Within ML-r2SCAN meta-GGA, the Vac_Mn× defect in orthorhombic Mn4USi2 in Pnnm (manganese-rich environment) is found to have an E_form of 1.54 eV. Within ML-HSE06 hybrid DFT, tetragonal NbLaMnO6 in P4_2nm is found to have an estimated band gap of 2.64 eV. Mn as a dilute alloying solute in copper was studied in ML-r2SCAN meta-GGA, where its solution energy relative to the elemental solute equals 0.16 eV. Within ML-r²SCAN with hybrid band edges, amorphous In0.8Sn0.2O1.6 on SiGe (remark: a learned potential made the glass; this method failed a lab check) is found to have an electron injection barrier of -1.27 eV.